formula  space group  system  theory  remark  (+1/0) CTL above the VBM [eV]
NiSiN2  Pna21  N vacancy  ML-HSE06  further charges may be stable  1.6
Ra2Ge2Se5  P21/c  Se vacancy  ML-r2SCAN+rVV10 with HSE06 band edges  further charges may be stable  0.5
CaAgSb  Pnma  La on Ca's site  ML-HSE06  further charges may be stable  0.3
SiC  F-43m, cubic  Si_C center  ML-HSE06  further charges may be stable  0.4
PbHf2O6  C2/m, monoclinic  Hf_i center  ML-DD-RSH-CAM  further charges may be stable  3.3
Al2GeSe  I-42d  Ho on Al's site  ML-r2SCAN with HSE06 band edges  further charges may be stable; 4f levels left out  0.4
YGaO3  Cmmm  O vacancy  ML-DD-RSH-CAM  further charges may be stable  4.4
C14H15NO4  P-1, triclinic  Cl_O center  ML-r2SCAN+rVV10 with HSE06 band edges  further charges may be stable  1.6
Y3ScO6  Cmc2_1, orthorhombic  F_O center  ML-HSE06  further charges may be stable  4.7
BiGa2S4  P4/nnc  F on S's site  ML-HSE06  further charges may be stable  2.1
Sr2Zn2O2SeS  P3m1, trigonal  Rb_Zn center  ML-HSE06  further charges may be stable  0.3
Y2CrS4  Pca2_1, orthorhombic  Va_S center  ML-HSE06  further charges may be stable  1.0